Every entry in this file is a machine-learned estimate of what the listed functional would return, not a calculated or measured result. Some random noise has been added.

What does ML-predicted r2SCAN give for the interfacial work of separation of Rh(111)/LiNbO3(11-20) (lithium niobate structure) with 4.1 B atoms per square nanometre between film and substrate (remark: not checked against measurements)? 1.7 J/m2.
ML-predicted r2SCAN+rVV10 predicts the relaxed work of adhesion for Fe(110) bonded to rutile-type ZnF2(110) with an amount of O equivalent to 1/4 ML in between (remark: this method failed a lab check: a work of adhesion's change between two substrates) to be 1.4 J/m2.
For reference, the ML-predicted r2SCAN film-substrate work of separation (including relaxation, with the impurity remaining on the surface where it is more stable) for CoAl(110) in contact with WSi-ended W5Si3(110) (W5Si3 structure) across an interface containing S at a dose of 3.0e14 cm^-2 (remark: not checked against measurements) is 2.0 J/m².
In this work, the relaxed work of separation (cost per unit area of detaching the film, with the impurity on the more favourable face) for 4H-type SiC(11-20) covered first with 12.1 C atoms per square nanometre and then with Al3Sc(111) (remark: not checked against measurements) at the ML-predicted r2SCAN level is 2.1 J/m².
If ML-predicted r2SCAN+rVV10 is used for Ag(001)/CoSi2(111) (fluorite structure) with a sheet density of 6.1e14 Cl atoms per cm² between film and substrate (remark: this method has passed no lab check, and failed one on pairs that react), the resulting impurity-modified work of separation is 0.53 J/m2.
In this work, the relaxed interfacial work of separation for a film of Hf(0001) on FeSi-type CoSi(001) with an amount of B equivalent to 0.83 ML at the interface (remark: this method has passed no lab check, and failed one on pairs that react) at the ML-predicted r2SCAN+rVV10 level is 4.52 J/m².
Q: What is the ML-predicted r2SCAN+rVV10 relaxed separation work (lower of the values for leaving the impurity on the film or on the substrate) for the Al(111)-on-Nb-ended NbB2(0001) (aluminium diboride structure) interface carrying 10.3 Cl atoms per square nanometre (remark: this method has passed no lab check, and failed one on pairs that react)? A: 0.5 J/m².
In the ML-predicted r2SCAN+rVV10 description of Pt(111) on B-ended ReB2(0001) (rhenium diboride structure) with an amount of Mg equivalent to 0.71 ML trapped beneath the film (remark: this method has passed no lab check, and failed one on pairs that react), the relaxed work of separation (cost per unit area of detaching the film, with the impurity on the more favourable face) is 3.11 J/m2.
For Re(0001) deposited over 7.5e14 O atoms per square centimetre on baddeleyite-type ZrO2(-111) (remark: not checked against measurements), ML-predicted r2SCAN gives the work of separation (relaxed separated slabs minus the joined interface, per unit area, with the impurity on its preferred side) as 0.6 J/m².
Based on ML-predicted r2SCAN, the relaxed interfacial work of separation for the AgMg(110)/ZnTiO3(0001) (ilmenite structure) junction incorporating S impurities at 9.0e14 cm⁻² (remark: not checked against measurements) is estimated at 1.4 J/m².
Applied to In(101) deposited over Mn impurities at 4.0e14 cm⁻² on Ta2O5(111) (B-type pentoxide structure) (remark: this method failed a lab check: a work of adhesion's change between two substrates), ML-predicted r2SCAN+rVV10 gives the relaxed separation work (lower of the values for leaving the impurity on the film or on the substrate) as about 0.5 J/m².
ML-predicted r2SCAN separation energy per unit area (after relaxation, impurity kept on the side that minimizes the energy) for Au(001) bonded to In2O3(110) (bixbyite structure) with an amount of H equivalent to 0.89 ML in between (remark: not checked against measurements): 0.5 J/m².
